According to ML-r²SCAN+U, V<sub>2</sub>TiO<sub>6</sub> (Pmn2<sub>1</sub>, #31) (T = 300 K) has a volumetric heat capacity at constant volume of 2.96 MJ/(m³ K).